Surrogate-model predictions

According to ML-estimated HSE06, Nb on Hf's site next to interstitial Na in HfO2 (Pca21) (remark: shallow levels aren't counted) has a transition level above valence band (-1/-3) of 5.56 eV.
According to ML-estimated HSE06, Sb on a lattice site complexed with Se on a lattice site in silicon (remark: shallow levels aren't counted) has a transition level above valence band (+1/0) of 1.02 eV.